Calculated results with some random noise added

Calculations on the Hf_Al-N_O associate in corundum (aluminium oxide) with approximate DFT-HSE06 yield a transition level ε(-2/-1) measured from the VBM of 8.09 eV.
Calculations on the F_C-N_C associate in 4H-carborundum [P63mc] with approximate DFT-HSE06 (remark: F_C–N_C(+4) may not be converged) yield a transition level ε(+2/+4) measured from the VBM of 0.71 eV.
With approximate DFT-HSE06, we obtain for the Sr_Hf-Ti_Hf associate in hafnium zirconate [Pc] (chemically ordered alloy) a transition level ε(-3/-2) measured from the VBM of 4.14 eV.
Calculations on the As_Si-Se_Si associate in elemental silicon with approximate DFT-HSE06 (remark: at or just beyond a band edge in HSE06) yield a transition level ε(+1/+2) measured from the VBM of -0.15 eV.